Predictions of a model fitted to DFT for materials that may not exist (not simulated directly)

When RuMg<sub>6</sub>Sb<sub>2</sub> (P-62m) is calculated with ML-r2SCAN+rVV10, the mean atomic volume is 21.3 Å³ per atom.
When Mg<sub>2</sub>GeAsP<sub>3</sub> (I2<sub>1</sub>2<sub>1</sub>2<sub>1</sub>) is calculated with ML-HSEsol, the mean atomic volume is 21.7 Å³ per atom.
We ran ML-r2SCAN on Na5LuW4O16 (Pm) and found that its mean atomic volume is 13.4 Å³ per atom.
When Fe<sub>2</sub>Ga<sub>2</sub>O<sub>5</sub> (P6<sub>3</sub>/mmc) is calculated with ML-r2SCAN+U, the mean atomic volume is 11.0 Å³ per atom.
We ran ML-r2SCAN+rVV10 on YAuSnCr3 (Pnma) and found that its mean atomic volume is 18.6 Å³ per atom.
We ran ML-r2SCAN on disilicon dinitride oxide (Pbcn) and found that its mean atomic volume is 11.3 Å³ per atom.
When LaNdBi (I4/mmm) is calculated with ML-r2SCAN+rVV10, the mean atomic volume is 32.9 Å³ per atom.
We ran ML-r2SCAN on Cr<sub>2</sub>Sn<sub>4</sub>Pt<sub>9</sub>Rh<sub>9</sub> (P-1) and found that its mean atomic volume is 15.5 Å³ per atom.
When Y2ScZrO5N (P1) is calculated with ML-r2SCAN, the mean atomic volume is 13.2 Å³ per atom.
We ran ML-r2SCAN+U on LaYCrFeO<sub>7</sub> (I4<sub>1</sub>/a) and found that its mean atomic volume is 12.5 Å³ per atom.
We ran ML-r2SCAN on Ba<sub>7</sub>LaAl<sub>8</sub>Ir (Cm) and found that its mean atomic volume is 33.4 Å³ per atom.
We ran ML-r2SCAN+rVV10 on SnGe<sub>3</sub>As<sub>4</sub> (P-6m2) and found that its mean atomic volume is 25.3 Å³ per atom.